Estimated by a model fitted to DFT

| formula | space group | system | method | remark | result |
|---|---|---|---|---|---|
| m-HfO2 | - | C_Hf substitutional defect immediately neighbouring Si occupying one O site | ML-estimated HSE06 | shallow levels aren't counted | transition level above valence band (-4/-6) 5.56 eV |
| zinc-blende SiGe | F-43m | complex of the Pd_Si substitutional defect and the Ca-on-Si substitution at nearest-neighbour separation, an ordered alloy | estimated HSE06 | shallow levels aren't counted | transition level above valence band (0/-1) 0.39 eV |